Machine-learning estimates, not calculations

Crystal  Symmetry  Case  Functional  Result
diamond-cubic Ge  Fd-3m  complex formed by carbon in an interstitial position and sulfur at a substitutional site  estimated HSE06 hybrid DFT  E_bind (Fermi level at the conduction band minimum, positive means attraction) 2.06 eV
theta-Al2O3  -  complex formed by nitrogen in an interstitial position and sulfur on the oxygen site  estimated HSE06 hybrid DFT  E_bind (Fermi level at the valence band maximum, positive means attraction) -0.39 eV
zincblende InP  F-43m  complex formed by zinc on the indium site and boron on the indium site  surrogate HSE06 hybrid DFT  E_bind (neutral defects, positive means attraction) -0.05 eV
2H-MoS2  P6_3/mmc  complex formed by titanium on the molybdenum site and lithium on the molybdenum site  estimated HSE06 hybrid DFT  E_bind (neutral defects, positive means attraction) 0.76 eV
diamond cubic Si  Fd-3m  complex formed by sodium in an interstitial position and nitrogen in an interstitial position  ML-HSE06 hybrid DFT  E_bind (N_i^{0} + Na_i^{+} ⇌ (N_i–Na_i)^{+}, positive means attraction) 0.6 eV
InGaZnO4  P2/m  complex formed by cobalt in an interstitial position and silicon on the zinc site, compositionally ordered alloy  surrogate HSE06 hybrid DFT  E_bind (Fermi level at the conduction band minimum, positive means attraction) -0.62 eV
A-La2O3  -  complex formed by vanadium in an interstitial position and calcium on the lanthanum site  ML-predicted HSE06 hybrid DFT  E_bind (Fermi level at the conduction band minimum, positive means attraction) 0 eV
beta-Si3N4  P63/m  Ta on Si's site next to Zn on Si's site  ML-HSE06 hybrid DFT  E_bind (Ta_Si^{-} + Zn_Si^{2-} ⇌ (Ta_Si–Zn_Si)^{3-}, positive means attraction) -0.71 eV
α-quartz SiO2  P3221  Ga on Si's site next to Se on O's site  ML-estimated HSE06 hybrid DFT  E_bind (neutral defects, positive means attraction) 2.3 eV
4H-SiC  -  complex formed by fluorine on the carbon site and chlorine on the carbon site  ML-predicted HSE06 hybrid DFT  E_bind (neutral defects, positive means attraction) 1.91 eV
tungstenite (WS2)  P6_3/mmc  complex formed by a sulfur-site vacancy and strontium on the tungsten site  ML-HSE06 hybrid DFT  E_bind (Sr_W^{-} + V_S^{0} ⇌ (Sr_W–V_S)^{-}, positive means attraction) 1.17 eV
wurtzite AlN  P6_3mc  complex formed by manganese in an interstitial position and lithium on the aluminum site  surrogate HSE06 hybrid DFT  E_bind (Li_Al^{-} + Mn_i^{2+} ⇌ (Li_Al–Mn_i)^{+}, positive means attraction) 3.32 eV